# Surrogate-model predictions for possibly hypothetical materials

According to ML-r2SCAN, a crystalline Y3HfN4 gate electrode on ZrO2, interfacial oxygen 4.5 nm⁻² (remark: a learned potential made the glass; this method failed a lab check) has a WF_eff of 3.65 eV. At the ML-r2SCAN level, an InSi gate electrode on SiO2 (remark: a learned potential made the glass; this method failed a lab check) shows a WF_eff of 4.04 eV. According to ML-r2SCAN, crystalline MoPb on amorphous ZrO2 (remark: a learned potential made the glass; this method failed a lab check) has a WF_eff of 4.07 eV. According to ML-r2SCAN, largely disordered CdPt on amorphous HfO2 (remark: a learned potential made the glass; this method failed a lab check) has a WF_eff of 4.54 eV. At the ML-r2SCAN level, Mn3Ta on amorphous ZrO2 with 7 O/nm² between them (remark: a learned potential made the glass; this method failed a lab check) shows a WF_eff of 4.38 eV. At the ML-r2SCAN level, a MoRe gate electrode on HfO2, interfacial oxygen 7 nm⁻² (remark: a learned potential made the glass; this method failed a lab check) shows a WF_eff of 4.65 eV. At the ML-r2SCAN level, a NiAu gate electrode on HfO2 (remark: a learned potential made the glass; this method failed a lab check) shows a WF_eff of 4.62 eV. According to ML-r2SCAN, a Ca3Mg gate electrode on Al2O3 (remark: a learned potential made the glass; this method failed a lab check) has a WF_eff of 3.27 eV. According to ML-r2SCAN, Y3Ti on amorphous HfSiO4 (remark: a learned potential made the glass; this method failed a lab check) has a WF_eff of 3.70 eV. At the ML-r2SCAN level, crystalline Al3V on amorphous HfO2 (remark: a learned potential made the glass; this method failed a lab check) shows a WF_eff of 3.58 eV. According to ML-r2SCAN, a crystalline W3HfC4 gate electrode on HfSiO4 (remark: a learned potential made the glass; this method failed a lab check) has a WF_eff of 4.37 eV. According to ML-r2SCAN, a crystalline Ta3NbN4 gate electrode on HfO2 (remark: a learned potential made the glass; this method failed a lab check) has a WF_eff of 4.62 eV. According to ML-r2SCAN, PtTa on amorphous ZrO2 (remark: a learned potential made the glass; this method failed a lab check) has a WF_eff of 4.14 eV. According to ML-r2SCAN, a Tl3Ni gate electrode on HfO2 (remark: a learned potential made the glass; this method failed a lab check) has a WF_eff of 3.87 eV. At the ML-r2SCAN level, a Lu3Ga gate electrode on ZrO2 (remark: a learned potential made the glass; this method failed a lab check) shows a WF_eff of 3.58 eV. At the ML-r2SCAN level, a crystalline RuIr gate electrode on Al2O3 (remark: a learned potential made the glass; this method failed a lab check) shows a WF_eff of 5.09 eV.